Rough figures, taken from calculations and perturbed at random.

Estimated migration barrier (in all three dimensions) for In migration by the vacancy mechanism in Si (Fd-3m, diamond-cubic, on Si's site, paired with a vacancy of Si, charge 0, unpaired electrons: 1) (approximate HSE06): 2.49 eV.
We consider Co_i diffusion in zircon-type ZrSiO4 (1+ charge state, unpaired electrons: 2) (remark: By the program's test, r2SCAN's top is a crossing of two electronic states, and not a smooth saddle), for which the approximate HSE06 migration barrier (along [0 0 1]) is 0.4 eV.
For diffusion of the Ni_Ag-V_Ag complex in Ag (silver), the migration barrier (in all three dimensions) at the approximate r2SCAN level of theory is about 1.19 eV.
Result for Mn_i diffusion in β-gallium oxide (2+ charge state, unpaired electrons: 5), approximate r2SCAN level, migration barrier (along [0 1 0]): 0.2 eV.
